AlHf₄N₃ [P6₃/mmc], (10-13) face / ML-PBEsol / E_surf 2.22 J m⁻²